Estimates from a network trained on simulations for known or invented materials:

Calculations on amorphous Si31Cr26Te43 with ML-r²SCAN+rVV10 (remark: a learned potential made the glass) yield a modulus of elasticity of 35 GPa.
With ML-r²SCAN+rVV10, we obtain for melt-quenched amorphous Sb0.07Te0.49Se0.44 (remark: a learned potential made the glass) a modulus of elasticity of 17 GPa.